Estimates, from a fitted model

compound | ML-estimated energy gap [electron volts]
Tl0.94Na0.06SbSe2: 0.99
In0.98Al0.02Sb: 0.24
CdTe4Tl2: 0.57
Al0.07CuIn0.93Se2: 1.08
Eu0.75Sm0.25InO3: 3.18
Sc0.24Al0.76N: 5.19
H2MoO4: 3.92
AgLaO8W2: 3.45
As14Ba3Na6Sc3: 0.79
Tl5.85Rb0.15SeI4: 1.94
La2S4Zn: 2.74
BiSCl0.99I0.01: 1.89
B6P0.4Al0.6: 2.34
Li2Ga6SiPbS13: 3.09
N2NiSr2: 1.13
C4Cl2PtS2: 2.30
Cu0.735Ga0.71Ge0.2764Sn0.0085S2: 2.13
Li2S0.3Te0.7O4: 4.58
K3Sb1.6Bi0.4Br9: 2.38
BaLi2SiSe4: 3.21
Cr2SiS4: 1.73
AgO6PPb3: 3.05
CdHO9P3: 6.32
Ba2Ge0.08Sn0.92Se2S2: 2.28